Machine-learning estimates, not calculations

crystal	space group	system	theory	remark	result
4H-SiC	-	palladium on the silicon site neighboring titanium on the silicon site	ML-estimated HSE06 hybrid DFT	-	pair binding energy (Pd_Si^{+1} + Ti_Si^{0} ⇌ (Pd_Si-Ti_Si)^{+1}, > 0 is attractive) 0.08 eV
monoclinic HfO2	-	lithium on the hafnium site neighboring strontium on the hafnium site	ML-predicted HSE06 hybrid DFT	shallow levels aren't counted	(0/−1) thermodynamic transition level above the valence band edge 0.99 eV
diamond-cubic Ge	Fd-3m	S on Ge's site next to Te on Ge's site	ML-estimated HSE06 hybrid DFT	-	pair binding energy (neutral defects, > 0 is attractive) 1.67 eV
w-AlN	-	niobium on the aluminum site neighboring titanium on the aluminum site	ML-predicted HSE06 hybrid DFT	shallow levels aren't counted	(−1/−2) thermodynamic transition level above the valence band edge 5.57 eV
zincblende GaAs	F-43m, no. 216	magnesium on the gallium site neighboring a manganese interstitial defect	surrogate HSE06 hybrid DFT	shallow levels aren't counted	(0/−1) thermodynamic transition level above the valence band edge 1.21 eV
β-Ga2O3	C2/m, no. 12	lithium on the gallium site neighboring a sodium interstitial defect	surrogate HSE06 hybrid DFT	shallow levels aren't counted	(+2/+1) thermodynamic transition level above the valence band edge 0.61 eV
diamond cubic Si	Fd-3m, no. 227	silver on a lattice site neighboring sulfur on a lattice site	ML-estimated HSE06 hybrid DFT	-	pair binding energy (Ag_Si^{-1} + S_Si^{0} ⇌ (Ag_Si-S_Si)^{-1}, > 0 is attractive) 2.27 eV
wurtzite GaN	P6_3mc, no. 186	silicon on the gallium site neighboring tantalum on the gallium site	ML-estimated HSE06 hybrid DFT	shallow levels aren't counted	(+3/+2) thermodynamic transition level above the valence band edge 2.05 eV
h-BN	P63/mmc	Cl on N's site next to N on B's site	ML-estimated HSE06 hybrid DFT	-	pair binding energy (Cl_N^{0} + N_B^{-1} ⇌ (Cl_N-N_B)^{-1}, > 0 is attractive) 4.25 eV
tetragonal HfSiO4	I4_1/amd, no. 141	magnesium on the hafnium site neighboring molybdenum on the silicon site	ML-predicted HSE06 hybrid DFT	shallow levels aren't counted	(+2/0) thermodynamic transition level above the valence band edge 0.3 eV